Typical ML-estimated melting temperature T_m of La3Y2: 1123 K

Keep in mind that the ML-estimated melting point of Ca₀.₁₆Sr₀.₈₄F₂ is 1840 kelvins.